Wherever a method is named below, the value is a machine-learned estimate of what it would give, not a calculation or measurement. Some random noise has been added.

The dopant segregation energy (best interface site relative to the semiconductor interior, negative if the interface is preferred) for the Mg-on-Ge substitution where Pt₃Si (cementite type) meets Ge (111) (remark: an idealized interface), according to ML-estimated r²SCAN, is -1.9 eV.
The ML-estimated HSE data give the binding energy Eb (neutral defects, > 0 is attractive) for the Pd–Li complex (Pdᵢ–Li_Zn) in B4 ZnO as about 2.9 eV.
Here the best-site segregation energy (interface minus semiconductor interior) for an interstitial Mo atom where Tl meets SiGe (001) (remark: an idealized interface) is given by ML-estimated r²SCAN as -0.2 eV.
In the ML-estimated HSE description of a defect pair of an O monovacancy and O-site Sb (V_O–Sb_O) in ceria (CeO₂), the binding energy E_b for neutral pair from neutral constituents (> 0 is attractive) is about 1.7 eV.
For the relaxed separation energy per unit area for the K (110)/YB₆ (111) (calcium hexaboride type) interface after the addition of 4.8 atoms/nm² of Cl (remark: this method has passed no lab check, and failed one on pairs that react), the ML-estimated r2SCAN+rVV10 value is 1.0 J m⁻².
